A fitted model's guesses

[ML-DFT (r2SCAN)] Ag2SiO5 (P21, monoclinic): predicted bandgap energy = 0.42 eV
[ML-r2SCAN+rVV10] film of chalcopyrite MgGeP2(110) on 413 MAX phase AlTi4N3(0001) (remark: this method failed a lab check): work of separation = 3.43 J m-2
[ML-r2SCANh] PtP2 (Pna21, orthorhombic) (remark: without LO-TO splitting): highest-frequency Γ mode without LO–TO splitting = 514 cm-1
[ML-r2SCAN+U+rVV10] Cs4SrBr6 (R-3c, rhombohedral), (11-20)-oriented surface: ionisation energy = 6.06 eV
[ML-DFT (r2SCAN)] Y3Zr2MnV3O18 (P1) (remark: without LO-TO splitting): highest-frequency Γ mode without LO–TO splitting = 881 cm-1
[ML-r2SCAN+rVV10 with HSE06 band edges] orthorhombic Cu3Sn(100)/cubic SrF2(111) Schottky contact (remark: this method failed a lab check): Φ_Bn = 3.52 eV
[ML-hybrid DFT (HSE06)] Mo11TeO36 (P4mm, tetragonal): predicted bandgap energy = 1.75 eV
[ML-DFT (r2SCAN)] melt-quenched amorphous Si-Ti-O (cation ratio Si:Ti = 82:18) (remark: a learned potential made the glass): ΔE_f = -2.94 eV per atom
[an ML model of the study of a defect (r2SCAN, against HSE06's band edges, with one trapped carrier's self-interaction removed)] Ba2ZrO4 (I4/mmm, tetragonal), Co_i (remark: further charges may be stable): ΔH_f of the defect at E_F = E_VBM + E_g/2 in its most favorable growth limit = 2.44 eV
[ML-hybrid DFT (HSE06)] Ba2Zn3Sb2O2 (I4/mmm, tetragonal): predicted bandgap energy = 0.17 eV
[ML-r2SCAN+rVV10] AgAuTeSe3 (P21/m), (001) surface: surface energy = 0.38 J m-2
[ML-DFT (r2SCAN)] CaLaCuAl (F-43m, cubic): plasma frequency = 4.20 eV
[ML-DFT (r2SCAN)] AgSr2AlS4 (I-4, tetragonal): clamped-ion permittivity ε_∞ computed with the r2SCAN functional = 4.90
[ML-r2SCAN+rVV10] melt-quenched amorphous Se-Ge-S (5 at.% Ge and 3 at.% S, balance Se) (remark: a learned potential made the glass): energy of formation = 0.06 eV per atom
[ML-HSE06 + SOC] Zn0.4375Cd0.3125Mg0.25S0.125Te0.875/Al0.3125Ga0.6875As0.25Sb0.75 interface, strained to AlSb (001) (remark: this method failed a lab check): ΔE_v (first layer relative to the second layer) = -0.81 eV
[ML-r2SCAN, quasi-harmonic to first order] NbNi12Ge3 (P4/mmm, tetragonal): mean linear thermal expansion coefficient at 300 K from r2SCAN = 11.0 ppm/°C